UOCl2 [Cm] was studied in ML-r2SCAN+rVV10, where its electron band mass equals 8 m₀.
Na5Co4O9 [C2/m] was studied in ML-r2SCAN+U, where its electron band mass equals 5 m₀.